Surrogate-model predictions

Crystal, Space group, System, Method, Remark, Result
rhombohedral perovskite LaAlO3, -, nearest-neighbour pair of Si occupying one La site and Sr occupying one Al site, ML-estimated HSE06, shallow levels aren't counted, +4/+2 level below the conduction band minimum 5.3 eV
monoclinic HfO2, -, Be at a Hf site next to a Li atom at an interstitial site, surrogate HSE06, shallow levels aren't counted, charge transition level (+1/-1) below the conduction band minimum 4.55 eV
cubic Y2O3, Ia-3, C_O-Te_O pair, surrogate HSE06, shallow levels aren't counted, +2/+1 thermodynamic level below the CBM 2.63 eV
BN, F-43m, "extra, interstitial Li atom beside Ti on the B site", ML-estimated HSE06, shallow levels aren't counted, energy of the +1/0 transition below the conduction band bottom 1.83 eV
beta-Si3N4, -, La on Si's site next to Ta on Si's site, ML-predicted HSE06, shallow levels aren't counted, E_C − ε(+2/+1) 5.58 eV
corundum (Al2O3), -, N_O-Ni_i complex, ML-estimated HSE06, shallow levels aren't counted, charge transition level (+1/0) below the conduction band minimum 4.51 eV